Neural-network predictions for possibly hypothetical materials

Calculations on the Sr₂TiO₄(001) (K2NiF4 structure)–Ca(001) interface with ML-r2SCAN+rVV10 with HSE06 band edges yield a Schottky barrier Φ_n of -0.26 eV.
Calculations on Cs2CuBiH5C5Br8 (C2) with ML-r2SCAN+rVV10 yield a predicted electronic band gap of 0.94 eV.
Calculations on TaC on Ge(110) with ML-r2SCAN with HSE06 band edges (remark: this method failed a lab check) yield a Schottky barrier Φ_n of 0.48 eV.
With ML-r2SCAN+rVV10, we obtain for TbMg(100) on an As₂Se₃(010) substrate (remark: this method failed a lab check) an interfacial work of separation of 3.91 J/m^2.